## Cr2NiPt5 (Pbam)
ML-r2SCAN meta-GGA results
largest spin moment within a sphere: 3.05 μB

## Li8CoO6 (P63cm)
ML-r²SCAN+U results
largest spin moment within a sphere: 3.01 μB

## Ca9Ni7Pt14Au6 (R-3m)
ML-r2SCAN meta-GGA results
largest spin moment within a sphere: 0.76 μB

## Ti10VRh2C6 (Cmcm)
ML-r2SCAN meta-GGA results
largest spin moment within a sphere: 0.84 μB